1. ZnSb4Te7(10-13) (space group P-3m1, No. 164): ML-r2SCAN surface energy per unit area 0.23 J m-2
2. Ta2Zn2Ni9Pt3 (space group P4/mmm): ML-r2SCAN ΔEf -0.36 eV/atom
3. Co2Ge3Te3 (space group R-3, No. 148), N atom occupying a Te lattice site, under the most favorable growth conditions for the defect: ML-r2SCAN with HSE06 band edges (remark: further charges may be stable) defect formation energy at mid-gap 4.06 eV
4. a-Zn0.31Ga0.31In0.29Zr0.09O1.39: ML-r2SCAN+rVV10 (remark: a learned potential made the glass) Young's modulus (Y) 105 GPa
5. ScAl2Ga3N6 (space group I-42m): ML-r2SCAN static dielectric constant ε0 9.8
6. ZrNaRb2SeClF4 (space group P4mm, No. 99): ML-HSE06 predicted Eg 4.75 eV
7. Bi2SiO5(100) (space group P2_1/c, No. 14), from the bulk band edges: ML-HSE06 ionization potential 6.42 eV
8. C6H13Cl2NO5 (space group P2_1, No. 4): ML-r2SCANh ε_inf 2.40